Short answer: ML-estimated minimum direct gap of In4PC4 is 2.40 eV.

Here we consider Mn2Sr2As2Se4S5, which has an ML-estimated volume per atom of 26.1 Å³.

Re: ML-estimated fundamental band gap of Mg0.2Fe0.8SiN2
It's 2.52 eV.

This thesis concerns Al0.76Ga0.24P, which has an ML-estimated band gap of 2.57 eV.

Exercise 4. Use the fact that the ML-estimated fusion temperature of Cs3BH6N4 is 558 kelvin.

Yes — the room-temperature ML-estimated in-plane lattice constant of PtSe (P6_3/mmc, #194) is 3.451 Å.

This thesis concerns YTeSb, which has an ML-estimated thermal conductivity of 13.3 W/(m K).

By comparison, the ML-estimated total thermal conductivity of scandium digermanate is 3.6 W/(m K).